| crystal | symmetry | method | bulk over shear modulus |
|---|---|---|---|
| Li3Mg3Sn4 | R-3m | ML-DFT-r2SCAN | 2.11 |